At the ML-r2SCAN with HSE06's shift level, amorphous Al50Sn20Se19Ga11 oxide (remark: a learned potential made the glass; this method failed a lab check) shows a predicted Tauc gap of 3.9 eV.
According to ML-r2SCAN meta-GGA, Mg4RhAu2 [R-3m] has a formation energy of -0.5 eV/atom.
According to ML-r2SCAN meta-GGA, Mn at infinite dilution in Zr [P6/mmm, no. 191] has a heat of solution from its element of 0.4 eV.
According to ML-r2SCAN with hybrid band edges, amorphous B0.7Si0.3O1.5 on GaN (remark: a learned potential made the glass; this method failed a lab check) has an electron barrier of 4.6 eV.
At the ML-HSEsol level, Mg3HgS4 [P-43m, no. 215] shows a static dielectric constant of 8.
At the ML-r2SCAN+U+rVV10 level, K2Co(CO3)2·4H2O [P2_1/c, no. 14] (T/K = 300) shows an isotopically pure lattice thermal conductivity of 1.1 W/(m K).
At the ML-r2SCAN meta-GGA level, SrMg2Ga6(105) surface [Immm, no. 71] shows a surface energy of 0.8 J/m2.
According to ML-r2SCAN+rVV10, C8H2ClAuN2S2Te2 [Pc] has a hole mass of 1.9 m_e.